crystal	space group	case	method	remark	IP [eV]
CdHo2O4(10-11)	R-3m, No. 166	-	ML-r²SCAN	4f levels left out	5.74
Na6Se4Zn(10-10)	P6_3mc, No. 186	-	ML-r²SCAN	-	3.72
OSr(11-24)	P6_3/mmc, No. 194	-	ML-r²SCAN	-	3.38
Ca4ZnSe5	R3m	(11-20) surface	ML-r²SCAN	-	5.08
CoCrF6(001)	P-1, No. 2	-	ML-r²SCAN	-	8.10
Bi2O3	Pccn	(100) surface	ML-r²SCAN	-	5.22
H3La2O3Y(010)	Imm2, No. 44	-	ML-r²SCAN	-	5.16
Mg4MnSTe4(210)	I-4, No. 82	-	ML-r2SCAN+rVV10	-	5.78
Cu2Mn3O8	C2/m	(100) surface	ML-r²SCAN	-	6.38
Rb3ScSi2O7	P63/mmc	(10-13) surface	ML-r²SCAN	-	3.83
Bi6CeO12(010)	P-1, No. 2	-	ML-r²SCAN	-	4.98
Ga2O7Sb2Sr(0001)	R32, No. 155	-	ML-r²SCAN	-	4.93
KHfMg2Zr3N7	P-1	(101) surface	ML-r²SCAN	-	3.69
CsBa2SnO4F	P21	(10-1) surface	ML-r²SCAN	-	3.96
AlC6Ca6Co2N7(112)	I4/mmm, No. 139	-	ML-r²SCAN	-	2.92
HoInS2(101)	Pnma, No. 62	-	ML-r²SCAN	4f levels left out	4.90